Machine-learning estimates, not calculations

estimated HSE06 run on wurtzite zinc oxide (P6_3mc), Ga_Zn-Co_i complex finished: binding energy (positive if they attract) (between neutral defects) = -0.65 eV
ML-predicted HSE06 run on 4H-silicon carbide (P6_3mc), Ti_C-O_i complex finished: binding energy (positive if they attract) (Ti_C(+1) + O_i(0) → Ti_C–O_i(+1)) = 1.57 eV